Q: What does ML-DFT (r2SCAN) give for KSrBiMoO$_6$ (110) [P2$_1$, no. 4]?
A: The valence band maximum below the vacuum level is 4.95 eV.

Task: estimate the ML-r2SCAN+rVV10 result for the (010) surface of Ga2AlPS3 [Cm].
Answer: valence band maximum below the vacuum level 6.11 eV

Task: estimate the ML-DFT (r2SCAN) result for Ba$_2$VAsO$_6$ (010) [Pna2$_1$, no. 33].
Answer: valence band maximum below the vacuum level 5.12 eV

Q: What does ML-DFT (r2SCAN) give for mercury(II) sulfide (100) [F$\bar{4}$3m, no. 216]?
A: The valence band maximum below the vacuum level is 5.68 eV.

Task: estimate the ML-DFT (r2SCAN) result for the (001) face of Sn(AsO$_4$)(OH) [P$\bar{1}$, no. 2].
Answer: valence band maximum below the vacuum level 7.89 eV

Q: What does ML-DFT (r2SCAN) give for In$_2$ZrSe$_5$ (001) [C2/m, no. 12]?
A: The valence band maximum below the vacuum level is 6.12 eV.

Task: estimate the ML-r2SCAN+rVV10 result for CsAgHfS$_3$ (100) [P2$_1$/m, no. 11].
Answer: valence band maximum below the vacuum level 1.96 eV

Task: estimate the ML-r2SCAN+rVV10 result for Pb$_5$Bi$_2$S$_8$ (0001) [P$\bar{3}$m1, no. 164].
Answer: valence band maximum below the vacuum level 6.15 eV